Note: every value here is a machine-learned estimate of the named method's result; none was calculated or measured. Some random noise has been added.

The association energy (neutral pair from neutral constituents, energy released on pairing) obtained with ML-predicted HSE06 hybrid DFT for Si(O)–Moᵢ in tetragonal tin(II) oxide is about 1.61 eV.
If ML-predicted HSE06 hybrid DFT is used for a hafnium atom occupying a silicon lattice site complexed with an interstitial gold atom (Hf_Si–Au_i) in alpha-quartz silica, the resulting binding energy (positive if they attract) (between neutral defects) is about 0.67 eV.
ML-predicted HSE06 hybrid DFT puts the binding energy (positive if they attract) (between neutral defects) for the Sr-Ru pair (Sr_Ti–Ru_i) in rutile (TiO2) at 4.0 eV.
With the ML-predicted HSE06 hybrid DFT functional, the pairing energy (isolated defects minus complex) for neutral pair from neutral constituents for the carbon–copper complex (C_{Si}–Cu_{Si}) in HfSiO₄ (I4₁/amd) works out to 0.92 eV.
The short answer is that the ML-predicted HSE06 hybrid DFT binding energy of the complex for neutral pair from neutral constituents (energy cost of separating the pair) for a substitutional O impurity at the S site complexed with a substitutional Sn impurity at the Zn site in cubic ZnS is 2.1 eV.
ML-predicted HSE06 hybrid DFT predicts the binding energy (neutral defects, positive means attraction) for Cd_Ce–Fe_i in fluorite cerium(IV) oxide to be 4.2 eV.
Within the ML-predicted HSE06 hybrid DFT approximation, the association energy (> 0 is attractive) for neutral defects for an interstitial C atom adjacent to an interstitial Mn atom in cubic Sc2O3 (Ia-3) takes the value 4.2 eV.
Applied to the S_O-Nbᵢ complex in anatase TiO₂ (#141), ML-predicted HSE06 hybrid DFT gives the pair binding energy for neutral defects (positive means attraction) as 0.7 eV.
For the binding energy (neutral pair from neutral constituents, isolated defects minus complex) for the Ni_i–O_i complex in ZrSiO4 (I41/amd), the ML-predicted HSE06 hybrid DFT value is about 4.10 eV.
The E_b for neutral pair from neutral constituents (energy cost of separating the pair) obtained with ML-predicted HSE06 hybrid DFT for P on O's site next to interstitial Cl in wurtzite BeO (P63mc) is about 3.5 eV.
Result for the platinum-nickel pair (Pt<sub>i</sub>–Ni<sub>Zr</sub>) in baddeleyite (zirconium(IV) oxide), ML-predicted HSE06 hybrid DFT level, binding energy of the complex (neutral pair from neutral constituents, positive if bound): 5.10 eV.
When a complex of a La monovacancy and a Co substitutional on Al (V_{La}–Co_{Al}) in rhombohedral lanthanum aluminum oxide (R-3c) is treated with ML-predicted HSE06 hybrid DFT, the binding energy of the complex for neutral defects (positive if bound) is 0.3 eV.
For the (Hf_i + H_O) complex in ordered Hf0.5Zr0.5O2 (Pc, ordered mixed crystal), the ML-predicted HSE06 hybrid DFT E_b (neutral defects, > 0 is attractive) is about 1.1 eV.
Property: complex binding energy (neutral pair from neutral constituents, positive if bound); system: a vacancy–lithium defect pair (VO–LiTi) in tetragonal strontium titanium trioxide (I4/mcm); ML-predicted HSE06 hybrid DFT value: about 5.5 eV.
The ML-predicted HSE06 hybrid DFT binding energy (neutral defects, isolated defects minus complex) for Sr on Ga's site next to interstitial Co in CuAu-I ordered InGaAs2 (P-4m2, an ordered alloy) is about 1.40 eV.
